Estimated by a model fitted to DFT

| Compound | Space group | System | Functional | Remark | Result |
|---|---|---|---|---|---|
| 2H-WS2 | P63/mmc | Se on S's site next to interstitial Na | ML-estimated HSE06 hybrid DFT | - | complex binding energy (isolated defects minus complex) for neutral defects -0.08 eV |
| alpha-Al2O3 | R-3c | vacancy of O next to interstitial Cu | ML-estimated HSE06 hybrid DFT | - | complex binding energy (isolated defects minus complex) for v<sub>O</sub><sup>+</sup> + Cu<sub>i</sub><sup>+</sup> -> (v<sub>O</sub>–Cu<sub>i</sub>)<sup>2+</sup> 0.89 eV |
| AlN | - | chlorine at an interstitial site adjacent to a sulfur dopant on a nitrogen site | surrogate HSE06 hybrid DFT | - | complex binding energy (isolated defects minus complex) for Fermi energy at the conduction band edge 0.54 eV |
| O<sub>3</sub>SrTi | #140 | interstitial nitrogen diffusion, tetragonal, q=+5 | ML-r2SCAN meta-GGA | - | migration barrier 1.41 eV |
| InGaZnO4 | P2/m | Sn on In's site next to interstitial Be, an ordered alloy | surrogate HSE06 hybrid DFT | - | complex binding energy (isolated defects minus complex) for neutral defects -0.66 eV |
| rutile O<sub>2</sub>Sn | - | magnesium dopant on a tin site adjacent to a gallium dopant on a tin site | ML-estimated HSE06 hybrid DFT | - | complex binding energy (isolated defects minus complex) for Ga<sub>Sn</sub><sup>0</sup> + Mg<sub>Sn</sub><sup>+</sup> -> (Ga<sub>Sn</sub>–Mg<sub>Sn</sub>)<sup>+</sup> 0.99 eV |
| InP | - | chlorine at an interstitial site adjacent to a phosphorus-on-indium antisite defect | estimated HSE06 hybrid DFT | - | complex binding energy (isolated defects minus complex) for neutral defects 1.53 eV |
| 4H-CSi | - | iron at an interstitial site adjacent to a boron dopant on a carbon site | ML-predicted HSE06 hybrid DFT | - | complex binding energy (isolated defects minus complex) for B<sub>C</sub><sup>-</sup> + Fe<sub>i</sub><sup>0</sup> -> (B<sub>C</sub>–Fe<sub>i</sub>)<sup>-</sup> 0.32 eV |
| zircon-type HfO<sub>4</sub>Si | - | zinc dopant on a silicon site adjacent to a molybdenum dopant on a hafnium site | ML-predicted HSE06 hybrid DFT | shallow levels aren't counted | (0/-) CTL above the VBM 3.41 eV |
| Ga2O3 | C2/m | vanadium migration by the interstitial mechanism, β-phase, charge +2 | surrogate r2SCAN meta-GGA | - | migration barrier 1.09 eV |
| alpha-quartz GeO<sub>2</sub> | - | manganese at an interstitial site adjacent to an oxygen vacancy defect | ML-predicted HSE06 hybrid DFT | shallow levels aren't counted | (0/-) CTL above the VBM 5.16 eV |
| AlAs | - | hafnium dopant on an aluminum site adjacent to a carbon dopant on an aluminum site | ML-estimated HSE06 hybrid DFT | shallow levels aren't counted | (2+/0) CTL below the CBM 0.95 eV |
| α-quartz SiO2 | P3221 | C on Si's site next to Fe on Si's site | ML-HSE06 hybrid DFT | shallow levels aren't counted | (+/0) CTL above the VBM 0.99 eV |
| Si | - | vanadium at an interstitial site adjacent to germanium at a substitutional site | ML-HSE06 hybrid DFT | shallow levels aren't counted | (+/0) CTL above the VBM 1.01 eV |
| 2H-MoS<sub>2</sub> | #194 | strontium dopant on a molybdenum site adjacent to a rhenium dopant on a molybdenum site | estimated HSE06 hybrid DFT | - | complex binding energy (isolated defects minus complex) for neutral defects 1.4 eV |
| O<sub>4</sub>SiZr | #141 | beryllium dopant on a silicon site adjacent to an aluminum dopant on a zirconium site | estimated HSE06 hybrid DFT | - | complex binding energy (isolated defects minus complex) for Al<sub>Zr</sub><sup>0</sup> + Be<sub>Si</sub><sup>+</sup> -> (Al<sub>Zr</sub>–Be<sub>Si</sub>)<sup>+</sup> 1.17 eV |